# A fitted model's guesses for known or invented materials (not simulated directly)

When Y6ZnIn8Sn8Ir (Pnnm) (at 300 K) is calculated with ML-r2SCAN, the lattice thermal conductivity in 100 nm grains is 1.36 W/(m K).